Estimated by a model fitted to DFT

With ML-predicted r2SCAN+rVV10, we obtain for NiAl(110)/β-gallia-structured Ga2O3(010) (remark: this method failed a lab check: a work of adhesion's change between two substrates) a W_sep of 2.78 J/m².
Calculations on cubic Fe(110) on tetragonal CoSn2(100) with ML-predicted r2SCAN+rVV10 yield a W_sep of 2.37 J/m².
With ML-predicted r2SCAN+rVV10, we obtain for hexagonal Dy(0001) on cubic KBr(110) (remark: this method failed a lab check: work of separation) a W_sep of 0.5 J/m².
With ML-predicted r2SCAN+rVV10, we obtain for tetragonal FePt(001) on tetragonal K2PdCl4(100) (remark: this method failed a lab check: work of separation) a W_sep of 0.09 J/m².
With ML-predicted r2SCAN+rVV10, we obtain for hexagonal TaS2(0001) on chalcopyrite CuBS2(110) (remark: this method failed a lab check: work of separation) a W_sep of 0.31 J/m².
With ML-predicted r2SCAN+rVV10, we obtain for P42/mmc PtS(101) on I4/mcm KInTe2(110) a W_sep of 0.97 J/m².
With ML-predicted r2SCAN+rVV10, we obtain for tetragonal Mn2Au(103) on cubic YZn(100) a W_sep of 2.61 J/m².
Calculations on tetragonal Nb3Si2(111) on body-centered tetragonal In(101) with ML-predicted r2SCAN+rVV10 yield a W_sep of 2.56 J/m².
With ML-predicted r2SCAN+rVV10, we obtain for monoclinic InTaO4(010) on tetragonal PtS(101) a W_sep of 0.7 J/m².
With ML-predicted r2SCAN+rVV10, we obtain for RuAl(110)/WO2(100) (remark: this method has passed no lab check, and failed one on pairs that react) a W_sep of 2.3 J/m².
Calculations on Fm-3m Cu(110) on Fd-3m Ca2Ta2O7(100) with ML-predicted r2SCAN+rVV10 (remark: this method failed a lab check: work of separation) yield a W_sep of 0.87 J/m².
With ML-predicted r2SCAN+rVV10, we obtain for rhombohedral KDyS2(0001) on orthorhombic InVO4(010) a W_sep of 0.65 J/m².